A fitted model's guesses for known or invented materials (not first-principles results).

formula	method	remark	result
cubic BaZrO3(110)/orthorhombic BaMgF4(010) heterojunction	ML-r2SCAN+rVV10 with HSE06 band edges	-	hole barrier from BaZrO3 into BaMgF4 3.30 eV
cubic C(100)/tetragonal BaHfN2(001) heterojunction	ML-r2SCAN+rVV10 with HSE06 band edges	-	hole barrier from C into BaHfN2 -1.38 eV
cubic PbTe(100)/TiO2(110) (P4_2/mnm) heterojunction	ML-r2SCAN+rVV10 with HSE06 band edges	-	hole barrier from PbTe into TiO2 2.95 eV
P3121 BeF2(10-11) on P-3m1 Mg3Nb6O11(11-20)	ML-r2SCAN+rVV10 with HSE06 band edges	-	hole barrier from BeF2 into Mg3Nb6O11 -6.91 eV
rhombohedral NaErS2(10-14)/anti-K2NiF4-type Ca4P2O(001) heterojunction	ML-r2SCAN+rVV10 with HSE06 band edges	4f levels left out	hole barrier from NaErS2 into Ca4P2O -1.41 eV
I-42d ZnSnAs2(110) on C2/m Al2O3(100)	ML-r2SCAN+rVV10 with HSE06 band edges	-	hole barrier from ZnSnAs2 into Al2O3 2.78 eV
trigonal MgI2(01-11)/tetragonal CdZnTe2(100) [zincblende (110)] heterojunction	ML-r2SCAN+rVV10 with HSE06 band edges	-	hole barrier from MgI2 into CdZnTe2 -1.30 eV
rhombohedral BiAlO3(11-20)/cubic VFeSb(110) heterojunction	ML-r2SCAN+rVV10 with HSE06 band edges	-	hole barrier from BiAlO3 into VFeSb -2.53 eV
cubic GaP(110)/ferroelectric orthorhombic HfO2(100) heterojunction	ML-r2SCAN+rVV10 with HSE06 band edges	-	hole barrier from GaP into HfO2 3.37 eV
R-3c GaF3(01-12) on P42/mnm FeGa3(111), fit 2	ML-r2SCAN+rVV10 with HSE06 band edges	-	hole barrier from GaF3 into FeGa3 -6.04 eV
TiO2(101) (P4_2/mnm)/cubic InP(110) heterojunction	ML-r2SCAN+rVV10 with HSE06 band edges	-	hole barrier from TiO2 into InP -1.97 eV
P21/m ZrS3(001) on C2/c Y2SiO5(20-1)	ML-r2SCAN+rVV10 with HSE06 band edges	-	hole barrier from ZrS3 into Y2SiO5 0.51 eV
cubic NaBr(100)/hexagonal AgCoO2(0001) heterojunction	ML-r2SCAN+rVV10 with HSE06 band edges	-	hole barrier from NaBr into AgCoO2 -2.70 eV
P42/mnm TiO2(110) on F-43m InP(111)A, fit 3	ML-r2SCAN+rVV10 with HSE06 band edges	-	hole barrier from TiO2 into InP -2.34 eV
orthorhombic SrGd2O4(001)/monoclinic Bi2In4S9(001) heterojunction	ML-r2SCAN+rVV10 with HSE06 band edges	4f levels left out	hole barrier from SrGd2O4 into Bi2In4S9 -0.95 eV
orthorhombic Rb2ZnCl4(010)/tetragonal ZnSiAs2(100) heterojunction	ML-r2SCAN+rVV10 with HSE06 band edges	-	hole barrier from Rb2ZnCl4 into ZnSiAs2 -3.21 eV